We used a machine-learned model to estimate what the named method would give for every value below; these are not calculations or measurements. Some random noise has been added.

Going by surrogate DFT-HSE06, the pairing energy (positive if bound) for neutral defects for Mo in an interstitial position neighboring Y at the Zr position (Mo_i–Y_Zr) in monoclinic ZrO2 (P21/c) should be 4.90 eV.
The short answer is that the surrogate r²SCAN+rVV10 work of adhesion (energy per area to part the interface into relaxed surfaces, leaving the impurity where the energy is lower) for Pt(111) in contact with O-terminated delafossite-type PtCoO$_2$(0001) across an interface containing 10.4 B atoms per square nanometre (remark: this method has passed no lab check, and failed one on pairs that react) is 5.06 J/m2.
Note on Sn on Ge's site next to interstitial Co in zinc-blende SiGe (F-43m, an ordered alloy): association energy (energy cost of separating the pair) for neutral defects with surrogate DFT-HSE06 is about 0.3 eV.
The value we adopt for the surrogate DFT-r2SCAN best-site segregation energy of one Li atom in an interstitial position at the junction of amorphous CaO and Si(001) (remark: an idealized interface; a learned potential made the glass) is -1.0 eV.
